The room-temperature ML-estimated band gap in SrBiN2Br is 1.75 electronvolts.